EuPd2Zn2 (I4/mmm) by ML-DFT (r2SCAN) => average sound velocity 1.9 km/s